amorphous La71Sc19S10 oxide
functional: ML-r2SCAN
remark: a learned potential made the glass
predicted Eg (with band tails): 3.86 eV

trigonal Sc6P2TeBr6(0001) slab (P-31m, #162)
functional: ML-r2SCAN
E_surf: 0.03 J/m²

tetragonal AgSc4Ac3S4N2(114) slab (I-4m2, #119)
functional: ML-r2SCAN
vacuum work function: 2.58 eV

Zn (0001)–1L-SnSe interface
functional: ML-r2SCAN+rVV10
unrelaxed work of separation W_sep: 0.59 J/m²